Neural-network predictions for materials that may not exist:

With ML-HSE06 + SOC, we obtain for the Ga0.125In0.875As–Al0.3125Ga0.6875Sb heterointerface grown on InAs(001) (remark: this method failed a lab check) a hole barrier from the first layer into the second layer of -0.45 eV. Calculations on S_Ga in AlGaSrS4 (space group Fddd, #70) with ML-DD-RSH-CAM (remark: further charges may be stable) yield a charge-state transition level (0/−1) referenced to the VBM of 2.22 eV. With ML-r2SCAN+rVV10 with HSE06 band edges, we obtain for monolayer MoSSe (S side down) on Al(100) (remark: this method failed a lab check) an n-type Schottky barrier of 0.39 eV. Calculations on ZrLuSb (space group I4/mmm, #139) with ML-r²SCAN yield an estimated E_gap of 0.00 eV.